Compound; Space group; Case; Functional; Remark; Result
BaIn2AsN5; P3; -; ML-r²SCAN+rVV10; -; bulk modulus 85 GPa
Bi2TeO6 (110) surface; Cmce; from the bulk band edges; ML-r²SCAN; -; ionization energy 6.8 eV
In2SiS; I-42d; (110) surface; ML-r²SCAN+rVV10; -; surface energy 0.7 J/m2
Rb2IrF6; Fm-3m; -; ML-r²SCAN+rVV10; -; estimated band gap 0.5 eV
LiCuAl2; Fm-3m; -; ML-r²SCAN; -; phonon-limited resistivity at 300 K 10 μΩ cm
Se-Ga-Si glass (25 at.% Ga and 18 at.% Si, balance Se); -; -; ML-r²SCAN with HSE06's shift; "a learned potential made the glass; this method failed a lab check"; estimated Tauc gap 2.0 eV
silicon diselenide; P21/c; F_Se; ML-DD-RSH-CAM; further charges may be stable; transition level above valence band (0/-1) 2.5 eV
ThV9Sn14O49; R3; -; ML-r²SCAN+U; -; hole mass 15 m_e